{"formula": "monolayer GaTe on ZrC(100)", "xc": "ML-r2SCAN+rVV10", "unrelaxed work of separation [J/m²]": 0.44}
{"formula": "monolayer GeS on a Fe (110) electrode", "xc": "ML-r2SCAN+rVV10", "unrelaxed work of separation [J/m²]": 3.27}
{"formula": "monolayer GeS on a CoSi2 (111) electrode", "xc": "ML-r2SCAN+rVV10", "unrelaxed work of separation [J/m²]": 1.18}
{"formula": "monolayer PbI2 on a Rh (111) electrode", "xc": "ML-r2SCAN+rVV10", "unrelaxed work of separation [J/m²]": 0.70}
{"formula": "monolayer SnS on a Nb (110) electrode", "xc": "ML-r2SCAN+rVV10", "unrelaxed work of separation [J/m²]": 4.46}
{"formula": "monolayer ZrNCl on a RuAl (110) electrode", "xc": "ML-r2SCAN+rVV10", "unrelaxed work of separation [J/m²]": 0.37}
{"formula": "monolayer WSi2N4 on a Zn (0001) electrode", "xc": "ML-r2SCAN+rVV10", "unrelaxed work of separation [J/m²]": 0.38}
{"formula": "monolayer PdS2 on a TiN (110) electrode", "xc": "ML-r2SCAN+rVV10", "unrelaxed work of separation [J/m²]": 2.48}
{"formula": "monolayer GaS on a Pd (111) electrode", "xc": "ML-r2SCAN+rVV10", "unrelaxed work of separation [J/m²]": 1.16}
{"formula": "monolayer MoSi2N4 on a Bi (01-12) electrode", "xc": "ML-r2SCAN+rVV10", "unrelaxed work of separation [J/m²]": 0.29}
{"formula": "monolayer GaTe on an Ag (100) electrode", "xc": "ML-r2SCAN+rVV10", "unrelaxed work of separation [J/m²]": 0.63}
{"formula": "monolayer GaTe on a NiSi2 (110) electrode", "xc": "ML-r2SCAN+rVV10", "unrelaxed work of separation [J/m²]": 0.34}
{"formula": "monolayer phosphorene on a Pd (111) electrode", "xc": "ML-r2SCAN+rVV10", "unrelaxed work of separation [J/m²]": 2.81}
{"formula": "monolayer MoTe2 on an In (101) electrode", "xc": "ML-r2SCAN+rVV10", "unrelaxed work of separation [J/m²]": 0.45}
{"formula": "monolayer SnSe2 on an Ir (111) electrode", "xc": "ML-r2SCAN+rVV10", "unrelaxed work of separation [J/m²]": 2.80}
{"formula": "monolayer GaTe on a Fe (100) electrode", "xc": "ML-r2SCAN+rVV10", "unrelaxed work of separation [J/m²]": 1.55}
{"formula": "monolayer HfSe2 on a Ru (0001) electrode", "xc": "ML-r2SCAN+rVV10", "unrelaxed work of separation [J/m²]": 1.37}
{"formula": "monolayer α-In2Se3 (octahedral In down) on a PdTe2 electrode", "xc": "ML-r2SCAN+rVV10", "unrelaxed work of separation [J/m²]": 0.33}
{"formula": "monolayer SnO on Cu3Au(111)", "xc": "ML-r2SCAN+rVV10", "unrelaxed work of separation [J/m²]": 1.19}
{"formula": "monolayer h-BN on a Re (0001) electrode", "xc": "ML-r2SCAN+rVV10", "unrelaxed work of separation [J/m²]": 0.89}
{"formula": "monolayer SnS on CuZn(110)", "xc": "ML-r2SCAN+rVV10", "unrelaxed work of separation [J/m²]": 0.82}
{"formula": "monolayer HfSe2 on a NiAl (110) electrode", "xc": "ML-r2SCAN+rVV10", "unrelaxed work of separation [J/m²]": 0.50}
{"formula": "monolayer MoSi2N4 on a Ta (110) electrode", "xc": "ML-r2SCAN+rVV10", "unrelaxed work of separation [J/m²]": 0.35}
{"formula": "monolayer WSi2N4 on a Pd (111) electrode", "xc": "ML-r2SCAN+rVV10", "unrelaxed work of separation [J/m²]": 0.62}
{"formula": "monolayer SnS on a Ti3C2Cl2 electrode", "xc": "ML-r2SCAN+rVV10", "unrelaxed work of separation [J/m²]": 0.25}
{"formula": "monolayer ZrS3 on a Bi (01-12) electrode", "xc": "ML-r2SCAN+rVV10", "unrelaxed work of separation [J/m²]": 0.33}
{"formula": "monolayer HfS2 on a NiSi2 (111) electrode", "xc": "ML-r2SCAN+rVV10", "unrelaxed work of separation [J/m²]": 0.51}
{"formula": "monolayer ZrSe2 on a Nb2CS2 electrode", "xc": "ML-r2SCAN+rVV10", "unrelaxed work of separation [J/m²]": 0.27}
{"formula": "monolayer GeS on a Co (10-10) electrode", "xc": "ML-r2SCAN+rVV10", "unrelaxed work of separation [J/m²]": 2.93}
{"formula": "monolayer BiOBr on Ta(111)", "xc": "ML-r2SCAN+rVV10", "unrelaxed work of separation [J/m²]": 0.83}
{"formula": "monolayer WSSe (S side down) on a NiAl (110) electrode", "xc": "ML-r2SCAN+rVV10", "unrelaxed work of separation [J/m²]": 0.65}
{"formula": "monolayer phosphorene on Td-MoTe2", "xc": "ML-r2SCAN+rVV10", "unrelaxed work of separation [J/m²]": 0.30}